Surrogate-model predictions

Formula, Symmetry, Case, Functional, Remark, Result
carbon, Fd3̄m, vanadium on a lattice site neighboring Ca on a lattice site, surrogate HSE06, -, binding energy (positive if they attract) (Ca_C(-1) + vanadium_C(0) → Ca_C–vanadium_C(-1)) 4.59 eV
diamond cubic Si, Fd-3m, Pd on Si's site next to interstitial F, ML-predicted HSE06, -, binding energy (positive if they attract) (between neutral defects) 1.34 eV
HZO, Pc, "nearest-neighbor Re_Hf–Ga_Hf pair, chemically ordered alloy", estimated HSE06, shallow levels aren't counted, transition level above valence band (+3/+2) 0.39 eV
B1 magnesium oxide, -, nearest-neighbor Cl_O–Cl_O pair, ML-predicted HSE06, -, binding energy (positive if they attract) (between neutral defects) 0.07 eV
wurtzite beryllium oxide, -, "Mo diffusing interstitially, 4+ charge state", ML-r2SCAN, -, migration barrier 2.74 eV
zinc blende ZnSe, -, "Fe diffusing interstitially, 3+ charge state", ML-HSE06, -, migration barrier 0.89 eV
Y3Al5O12, Ia-3d, "C migration by the interstitial mechanism, garnet, charge +4", ML-predicted HSE06, -, migration barrier 1.48 eV
2H-WSe2, P63/mmc, interstitial Be next to interstitial Co, ML-estimated HSE06, -, binding energy (positive if they attract) (Fermi level at the conduction band's bottom) 0.41 eV
β-gallium oxide, -, "V_O-mediated Br_O diffusion, 3+ charge state", ML-predicted r2SCAN, -, migration barrier 2.06 eV
wurtzite gallium nitride, -, nearest-neighbor Niᵢ–Liᵢ pair, ML-estimated HSE06, -, binding energy (positive if they attract) (between neutral defects) 0.22 eV
monoclinic ZrO2, P21/c, Ta on Zr's site next to Zn on Zr's site, ML-estimated HSE06, -, binding energy (positive if they attract) (Ta_Zr(+1) + Zn_Zr(-1) → Ta_Zr–Zn_Zr(0)) 0.39 eV
α-SnO, P4/nmm, Mo on Sn's site next to interstitial Li, ML-predicted HSE06, -, binding energy (positive if they attract) (Mo_Sn(+1) + Li_i(+1) → Mo_Sn–Li_i(+2)) -0.15 eV
bixbyite yttrium oxide, -, nearest-neighbor Feᵢ–Beᵢ pair, surrogate HSE06, -, binding energy (positive if they attract) (Be_i(+2) + Fe_i(+2) → Be_i–Fe_i(+4)) -1 eV
bixbyite indium oxide, -, nearest-neighbor Hᵢ–S_O pair, surrogate HSE06, shallow levels aren't counted, transition level above valence band (+5/+3) 0.53 eV
CuAu-I ordered InGaAs₂, P4̄m2, "nearest-neighbor Nb_In–B_In pair, chemically ordered alloy", estimated HSE06, shallow levels aren't counted, transition level above valence band (+2/0) 0.28 eV
boron nitride, F4̄3m, vanadium interstitial defect neighboring a P substitutional on N, estimated HSE06, -, binding energy (positive if they attract) (Fermi level at mid-gap) 0.5 eV